Machine-learning estimates, not calculations

{"compound": "Pm-3m TiRu(110) on Fddd RuAl2(111)", "method": "ML-estimated r2SCAN+rVV10", "remark": "this method failed a lab check: work of separation", "W_sep [J m-2]": 3.5}
{"compound": "Pm-3m Cu3Au(100) on top of P6/mmm BaAg5(11-21)", "method": "ML-estimated r2SCAN+rVV10", "W_sep [J m-2]": 2.34}
{"compound": "P4/mmm CoPt(100) on top of P2_13 ZrOS(110)", "method": "ML-estimated r2SCAN+rVV10", "remark": "this method failed a lab check: work of separation", "W_sep [J m-2]": 1.78}
{"compound": "P6_3/mmc Ti3Al(10-10) on top of Fm-3m TaC(100)", "method": "ML-estimated r2SCAN+rVV10", "W_sep [J m-2]": 3.26}